# Properties predicted by machine learning for real and hypothetical materials (not calculations)

GdNiGe2(021) in Cmcm; ML-r2SCAN; surface energy: 1.24 J/m2
Al0.49La0.34Ti0.17O1.585 glass; ML-r2SCAN (remark: a learned potential made the glass); static dielectric constant: 16.4